- PrSbO4 (P2_1/c): ML-r²SCAN ω$_{LO}$,max at Γ 766 cm⁻¹
- PdTlF5 (C2/c): ML-r2SCAN shifted to the HSE06 gap zero-frequency electronic refractive index 1.9
- Ag$_2$CdSSe$_3$Sn (Cm): ML-r2SCAN+rVV10 cohesive energy E$_c$ including the spin-orbit interaction 3.1 eV per atom
- CoMn$_2$O$_5$ (Cmcm): ML-r2SCAN+U paramagnetic Curie–Weiss temperature -55 K
- CrIn$_3$Rh$_2$Ti$_2$ (Amm2): ML-r²SCAN bulk modulus 123 GPa
- H$_{10}$I$_3$LuNS$_4$ (P-1): ML-r2SCAN + SOC VB spin splitting 0.0 meV
- I-42d silver aluminum selenide (101)/F-43m gallium arsenide (110): ML-r2SCAN+rVV10 interface dipole potential 0.2 eV
- Ba$_{10}$InMg$_3$Zn$_2$ (Cmmm): ML-r²SCAN optical dielectric constant (imaginary part, 633 nm) 9
- Gd$_2$O$_{14}$PdS$_2$Te$_2$ (P-1): ML-r2SCAN+U largest atom-resolved magnetic moment 7 Bohr magnetons
- BaCuMn$_2$ (Cmcm): ML-r²SCAN product of resistivity and mean free path 30 ×10⁻¹⁶ Ω m²
- Ca$_3$Ga$_9$Ir$_2$ (Immm): ML-r²SCAN mass density 7.3 g cm⁻³
- spinel Lu$_2$MnSe$_4$: ML-r2SCAN+rVV10 largest gap in the phonon spectrum 7 cm⁻¹